Estimates for ideal, clean interfaces

When Ti(0001) on Ti-ended Ti3AlC2(0001) (312 MAX structure) is calculated with ML-predicted r2SCAN+rVV10 (remark: this method has passed no lab check, and failed one on pairs that react), the interfacial cleavage energy is 4.09 J/m2.
When PbFCl-type LaSF (001) deposited on orthorhombic KAs (001) is calculated with ML-predicted r2SCAN+rVV10, the work of separation (WoS) is 0.42 J/m2.
When tetragonal TiAl (001) deposited on tetragonal K2PtCl4 (111) is calculated with ML-predicted r2SCAN+rVV10 (remark: this method failed a lab check: work of separation), the work of separation (WoS) is 2.65 J/m2.
We ran ML-predicted r2SCAN+rVV10 on oP10-CrB4 (101) deposited on tetragonal MoO2 (100) and found that its work of separation (WoS) is 1.79 J/m2.
When tetragonal Nb3Si2 (100) deposited on monoclinic TaTe2 (20-1) is calculated with ML-predicted r2SCAN+rVV10, the work of separation (WoS) is 1.97 J/m2.
When I4/mmm Y2BiO2(101) on Fm-3m PbTe(110) is calculated with ML-predicted r2SCAN+rVV10 (remark: this method failed a lab check: work of separation), the work of separation (WoS) is 0.74 J/m2.
When orthorhombic Bi2O2S (021) deposited on rhombohedral Ba2NF (01-12) is calculated with ML-predicted r2SCAN+rVV10, the work of separation (WoS) is 1.22 J/m2.
When Pm-3n Mo3Ge(111) on Pm-3m LaPb3(111) is calculated with ML-predicted r2SCAN+rVV10, the work of separation (WoS) is 2.57 J/m2.
We ran ML-predicted r2SCAN+rVV10 on orthorhombic perovskite NaMgF3 (010) deposited on NaCl-type NaH (100) and found that its work of separation (WoS) is 0.46 J/m2.
We ran ML-predicted r2SCAN+rVV10 on cubic AuZn (111) deposited on hexagonal GaN (11-20) (remark: this method failed a lab check: work of separation) and found that its work of separation (WoS) is 1.96 J/m2.
We ran ML-predicted r2SCAN+rVV10 on perovskite Ti3AlN (110) deposited on L10 NbIr (100) and found that its work of separation (WoS) is 5.67 J/m2.
We ran ML-predicted r2SCAN+rVV10 on cubic Ca3SnO (110) deposited on perovskite SrBiO3 (010) and found that its work of separation (WoS) is 2.17 J/m2.
When tetragonal MnIr (110) deposited on tetragonal W5Si3 (100) is calculated with ML-predicted r2SCAN+rVV10, the work of separation (WoS) is 3.48 J/m2.
We ran ML-predicted r2SCAN+rVV10 on hexagonal Tc (10-10) deposited on hexagonal MnSb (10-11) and found that its work of separation (WoS) is 3.34 J/m2.
We ran ML-predicted r2SCAN+rVV10 on fcc Rh (111) deposited on hexagonal TaSi2 (0001) and found that its work of separation (WoS) is 5.89 J/m2.
When α-W (110) deposited on rhombohedral LaCuO2 (01-12) is calculated with ML-predicted r2SCAN+rVV10 (remark: this method failed a lab check: work of separation), the work of separation (WoS) is 1.87 J/m2.
We ran ML-predicted r2SCAN+rVV10 on cubic Laves phase HfMo2 (110) deposited on monoclinic Lu2WO6 (101) (remark: this method failed a lab check: work of separation) and found that its work of separation (WoS) is 2.78 J/m2.
We ran ML-predicted r2SCAN+rVV10 on tetragonal Mo3B2 (201) deposited on pyrochlore Ca2Ta2O7 (110) (remark: this method failed a lab check: work of separation) and found that its work of separation (WoS) is 1.12 J/m2.
When Cmcm ZrSi2(001) on P-3m1 CaMg2Bi2(10-11) is calculated with ML-predicted r2SCAN+rVV10 (remark: this method failed a lab check: work of separation), the work of separation (WoS) is 0.87 J/m2.
When rhombohedral Ba3As2O8 (01-12) deposited on perovskite GdGaO3 (001) is calculated with ML-predicted r2SCAN+rVV10, the work of separation (WoS) is 1.62 J/m2.
When I4/mmm MoSi2(001) on Immm Nb3B4(001) is calculated with ML-predicted r2SCAN+rVV10, the work of separation (WoS) is 4.81 J/m2.
We ran ML-predicted r2SCAN+rVV10 on the NiSi2 (110)–Ce (111) interface (remark: this method has passed no lab check, and failed one on pairs that react) and found that its interfacial cleavage energy is 3.02 J/m2.
When P21/c Pd7Se2(001) on F-43m BP(110) is calculated with ML-predicted r2SCAN+rVV10 (remark: this method failed a lab check: work of separation), the work of separation (WoS) is 2.15 J/m2.
We ran ML-predicted r2SCAN+rVV10 on C15 NdMg2 (111) deposited on hexagonal AlN (0001)A (remark: this method failed a lab check: work of separation) and found that its work of separation (WoS) is 3.32 J/m2.
We ran ML-predicted r2SCAN+rVV10 on orthorhombic PtSi (100) deposited on rocksaline MgMoN2 (10-10) (remark: this method failed a lab check: work of separation) and found that its work of separation (WoS) is 2.14 J/m2.
When monoclinic MoO2 (10-1) deposited on tetragonal InBi (102) is calculated with ML-predicted r2SCAN+rVV10, the work of separation (WoS) is 0.6 J/m2.
We ran ML-predicted r2SCAN+rVV10 on Pm-3m NiAl(111) on Pm-3m CsBr(110) (remark: this method failed a lab check: work of separation) and found that its work of separation (WoS) is 0.55 J/m2.
We ran ML-predicted r2SCAN+rVV10 on bcc V (110) deposited on cubic HfN (100) and found that its work of separation (WoS) is 3.44 J/m2.
We ran ML-predicted r2SCAN+rVV10 on MAX-phase Ti2GaN (0001) deposited on cubic LaMg2 (111) and found that its work of separation (WoS) is 2.91 J/m2.
We ran ML-predicted r2SCAN+rVV10 on P42/mnm CoGa3(001) on P63/mmc Mg(10-11) and found that its work of separation (WoS) is 2.34 J/m2.
We ran ML-predicted r2SCAN+rVV10 on rutile RuO2 (100) deposited on monoclinic HfSe3 (001) (remark: this method failed a lab check: work of separation) and found that its work of separation (WoS) is 0.32 J/m2.
When Pbcn W2C(010) on Pa-3 MgTe2(110) is calculated with ML-predicted r2SCAN+rVV10 (remark: this method failed a lab check: work of separation), the work of separation (WoS) is 2.3 J/m2.